# Machine-learning estimates for possibly hypothetical materials (not calculations)

Pb2ZrTiO6 (PZT 50/50) (P4mm, No. 99) was studied in ML-r2SCAN+rVV10, where its electron effective mass equals 1.09 electron masses.